{"formula": "trigonal CaLiPO4", "sg": "P3m1", "xc": "ML-DFT-r2SCAN", "hole effective mass [m₀]": 3.7}
{"formula": "junction between InxGa1−xAs (x = 0.5) and Hg0.1875Zn0.1875Mg0.625S0.625Se0.375 on a (001) InP substrate", "xc": "ML-HSE06 with spin–orbit coupling", "remark": "this method failed a lab check", "ΔEc (Hg0.1875Zn0.1875Mg0.625S0.625Se0.375 relative to In0.5Ga0.5As) [eV]": 0.48}
{"formula": "amorphous Al2O3 with a crystalline ReC metal gate, with 4.5 interfacial O atoms per nm²", "xc": "ML-DFT-r2SCAN", "remark": "a learned potential made the glass", "unrelaxed interfacial separation energy per unit area [J m-2]": 2.20}
{"formula": "β-Al0.25In0.25Ga1.5O3/β-Al0.5In0.5GaO3 on β-Al0.25In0.5Ga1.25O3(001)", "xc": "an ML model of a dielectric-dependent hybrid with spin–orbit coupling", "remark": "this method failed a lab check", "ΔEc (β-Al0.5In0.5GaO3 relative to β-Al0.25In0.25Ga1.5O3) [eV]": 0.04}
{"formula": "1L GeS in contact with AuAl2(111)", "xc": "ML-r²SCAN+rVV10", "unrelaxed separation energy per unit area [J m-2]": 1.24}
{"formula": "AgHg3", "sg": "P-6m2", "xc": "ML-DFT (LDA)", "rigidity modulus [GPa]": 11.5}
{"formula": "Cd(0001) on rock salt-structured TaN(110)", "xc": "ML-r²SCAN+rVV10", "remark": "this method failed a lab check", "W_sep [J m-2]": 2.14}
{"formula": "hexagonal Pd2Hg4GaAlSr2", "sg": "P63/mmc", "xc": "ML-r²SCAN+rVV10", "incompressibility [GPa]": 65}
{"formula": "tetragonal HgCd10Te7Se4", "sg": "I41/acd", "case": "(001) surface plane, from the bulk band edges", "xc": "ML-DFT-HSE06", "ionisation energy [eV]": 5.61}
{"formula": "orthorhombic gold antimonide (Au2Sb)", "sg": "Pnma", "xc": "ML-DFT-r2SCAN", "bare plasma frequency ωpl [eV]": 5.42}
{"formula": "tetragonal lanthanum iridium gallium phosphide (La2Ir4GaP3)", "sg": "P-4m2", "case": "(111) surface plane", "xc": "ML-DFT-r2SCAN", "work function Φ [eV]": 3.88}
{"formula": "rhombohedral intermetallic Ba6IrPtAg2", "sg": "R3", "xc": "ML-DFT-r2SCAN", "formation enthalpy [eV atom⁻¹]": -0.33}
{"formula": "orthorhombic barium indium antimonide (Ba5In4Sb6)", "sg": "Pmmn", "xc": "ML-r²SCAN+rVV10", "incompressibility [GPa]": 34.8}
{"formula": "MgPd5Ga", "sg": "P4/mmm", "case": "(100) surface", "xc": "ML-DFT-r2SCAN", "γ_surf [J m-2]": 1.49}
{"formula": "amorphous HfSiO4 with a Mo3Nb metal gate, with 7 interfacial O atoms per nm²", "xc": "ML-DFT-r2SCAN", "remark": "a learned potential made the glass", "unrelaxed interfacial separation energy per unit area [J m-2]": 1.67}
{"formula": "monoclinic tantalum nitride (TaN2)", "sg": "C2/c", "xc": "ML-DFT-r2SCAN", "incompressibility [GPa]": 253}
{"formula": "rhombohedral GaZnAsS", "sg": "R3m", "case": "I atom occupying a Ga lattice site", "xc": "an ML model of the study of a defect (r²SCAN, against HSE06's band edges)", "remark": "further charges may be stable", "mid-gap defect formation energy in the most favourable chemical-potential limit [eV]": 3.57}
{"formula": "tetragonal Al2GeS", "sg": "I-42d", "xc": "ML-r²SCAN+rVV10", "predicted bandgap [eV]": 1.48}
{"formula": "orthorhombic strontium barium zinc arsenide (SrBaZnAs2)", "sg": "Cmc21", "xc": "ML-r²SCAN+rVV10", "formation enthalpy [eV atom⁻¹]": -1.16}
{"formula": "cubic HfO2(110) grown on SrHCl(001)", "xc": "ML-r²SCAN+rVV10", "remark": "this method failed a lab check", "W_sep [J m-2]": 0.45}
{"formula": "monoclinic Mo10O13N3", "sg": "Cm", "xc": "ML-r²SCAN, from the Fermi surface", "mean plasma frequency [eV]": 0.88}
{"formula": "monoclinic RhRu6Pd2Ga10Sc", "sg": "Cm", "xc": "ML-DFT-r2SCAN", "predicted bandgap [eV]": 0.00}
{"formula": "triclinic bismuth manganese niobium oxide (Bi3MnNb12O36)", "sg": "P1", "xc": "ML-HSEsol", "predicted bandgap [eV]": 2.87}
{"formula": "cubic hafnium nickel antimonide (HfNiSb)", "sg": "F-43m", "xc": "ML-r²SCAN+rVV10", "rigidity modulus [GPa]": 60}
{"formula": "MgCu2-type Pt2Sr", "xc": "ML-DFT-r2SCAN", "remark": "without LO-TO splitting", "highest optical phonon frequency at Γ [cm⁻¹]": 192}
{"formula": "tetragonal intermetallic MnRhIr6", "sg": "P4/mmm", "case": "(110) surface plane", "xc": "ML-DFT-r2SCAN", "work function Φ [eV]": 4.85}
{"formula": "Zr(0001) on WO3(001)", "xc": "ML-r²SCAN+rVV10", "remark": "this method failed a lab check", "W_sep [J m-2]": 3.73}
{"formula": "amorphous Ti27Co59Y14", "xc": "ML-DFT-r2SCAN", "remark": "a learned potential made the glass", "volumetric mass density [g/cc]": 6.74}
{"formula": "Fm-3m Ar(110) on I4/mcm KN3(101)", "xc": "ML-r²SCAN+rVV10", "remark": "this method failed a lab check", "W_sep [J m-2]": 0.13}
{"formula": "orthorhombic Ac2BaGeS2", "sg": "Pmmn", "case": "(102) surface plane", "xc": "ML-r²SCAN+rVV10", "γ_surf [J m-2]": 0.69}
{"formula": "junction between In0.3125Al0.6875As0.5Sb0.5 and InAs0.125P0.5625Sb0.3125 on a (001) InP substrate", "xc": "ML-HSE06 with spin–orbit coupling", "remark": "this method failed a lab check", "ΔEv (In0.3125Al0.6875As0.5Sb0.5 relative to InAs0.125P0.5625Sb0.3125) [eV]": -0.10}
{"formula": "junction between KTaxSb1−xO3 (x = 0.75) and PbTixGe1−xO3 (x = 0.5) on a (001) YInO3 substrate", "xc": "an ML model of a dielectric-dependent hybrid with spin–orbit coupling", "remark": "this method failed a lab check", "ΔEc (PbTi0.5Ge0.5O3 relative to KTa0.75Sb0.25O3) [eV]": 0.21}